Neural-network predictions for known or invented materials.

crystal	theory	remark	mass density [g cm⁻³]
amorphous As19Sb27Se43Ba11	ML-r2SCAN+rVV10	a learned potential made the glass	5.18
amorphous silicon aluminum calcium oxide (Al/(Si+Al+Ca) = 0.27, Ca/(Si+Al+Ca) = 0.07)	ML-r2SCAN+rVV10	a learned potential made the glass	2.43
amorphous Fe–Al–B alloy (51 at.% Fe, 24 at.% Al and 25 at.% B)	ML-r2SCAN	a learned potential made the glass	5.81
amorphous tungsten tantalum lutetium oxide (Ta/(W+Ta+Lu) = 0.31, Lu/(W+Ta+Lu) = 0.13)	ML-r2SCAN+rVV10	a learned potential made the glass	6.26